ML estimates (not first-principles results).

ML-r2SCAN+U and HSE06 predicts that MgCo2V2O8 in C2/m has a static dielectric constant of 9.9.
ML-r2SCAN predicts that Sr4GaNbO8 in P2_1/c has a static dielectric constant of 24.0.
ML-r2SCAN gives Al2Sn2O7 in Fd-3m a static dielectric constant of 22.5.
ML-r2SCAN+U and HSE06 gives Mg3Ti3O8 in P1 a static dielectric constant of 14.7.